## WRe2I9 (space group P21/c)
ML-r2SCAN+rVV10 results
κL (avg., isotopically pure, 300 K, r2SCAN-BTE): 0.48 W/(m·K)